{"compound": "monoclinic MgWO4", "space_group": "P2/c", "system": "neutral magnesium-site vacancy (V_Mg), Mg-rich growth conditions", "method": "ML-DFT-r2SCAN", "formation enthalpy [eV]": 10.05}
{"compound": "rhombohedral CrB3O6", "space_group": "R-3", "method": "ML-DFT-r2SCAN", "static ε_r": 5.99}
{"compound": "amorphous Bi11As9Se80", "method": "an ML model of a learned potential", "mass density [g/cm^3]": 4.53}
{"compound": "amorphous (Li2O)0.42(Lu2O3)0.37(Na2O)0.11(P2O5)0.1", "method": "ML-r2SCAN+rVV10", "remark": "a learned potential made the glass", "Young's modulus (Y) [GPa]": 82}
{"compound": "monoclinic KNaZnCl4", "space_group": "P21/m", "method": "ML-r2SCAN+rVV10", "estimated band gap [eV]": 5.14}
{"compound": "tetragonal Ta3W2Mo3", "space_group": "P4/mbm", "method": "ML-DFT-r2SCAN", "bulk modulus K [GPa]": 260}
{"compound": "Sr3Mg2Zr14Nb7Bi11", "space_group": "P-3m1", "method": "ML-DFT-PBEsol", "room-temperature resistivity [uOhm cm]": 62}
{"compound": "monoclinic SbAsO3", "space_group": "P21/c", "system": "vanadium substitutional on arsenic", "method": "ML-r2SCAN+rVV10 with HSE06 band edges", "remark": "further charges may be stable", "E(-/0) - E_VBM [eV]": 3.38}
{"compound": "hexagonal AlN(11-20)/cubic GaP(100) heterojunction", "method": "ML-r2SCAN+rVV10 with HSE06 band edges", "valence band offset of AlN with respect to GaP [eV]": -1.72}
{"compound": "triclinic K12CdCuO8", "space_group": "P1", "method": "ML-DFT-r2SCAN", "static ε_r": 9.4}
{"compound": "niobium in nickel at 650 K", "method": "ML-DFT-r2SCAN", "Gibbs energy of GB segregation [eV]": -0.61}
{"compound": "NaSbO3/PbTi0.75Ge0.25O3 on SrTiO3(001)", "method": "an ML model of a dielectric-dependent hybrid + spin-orbit coupling", "remark": "this method failed a lab check", "conduction band offset of PbTi0.75Ge0.25O3 with respect to NaSbO3 [eV]": 1.11}